We used a machine-learned model to estimate what the named method would give for every value below; these are not calculations or measurements. Some random noise has been added.

For a scandium–tantalum defect pair (Sc_i–Ta_i) in Si, we find the ML-HSE06 association energy for neutral defects (positive if bound) to be about 1.20 eV.
For Zr on Si's site next to interstitial Cl in diamond cubic Si (Fd-3m), we find the ML-HSE06 binding energy (positive if they attract) (between neutral defects) to be 2.7 eV.
When a Nb substitutional adjacent to an interstitial Na atom in Si is treated with ML-HSE06, the binding energy (positive if they attract) (between neutral defects) is 1.2 eV.
Applied to Mo on a lattice site next to As on a lattice site in elemental silicon, ML-HSE06 gives the pairing energy (> 0 is attractive) for neutral pair from neutral constituents as 1.8 eV.
The binding energy (positive if they attract) (between neutral defects) for the (Fe_Ge + B_Ge) complex in diamond-cubic Ge, according to ML-HSE06, is -0.04 eV.
This section concerns a monovacancy with three Al and one Se substituted in its first shell in Si, whose total neutral-cluster binding energy in ML-HSE06 is 5.9 eV.
With the ML-HSE06 functional, the pair binding energy (neutral defects, positive if bound) for Zr on Si's site next to interstitial Ti in diamond cubic Si (Fd-3m) works out to about 1.3 eV.
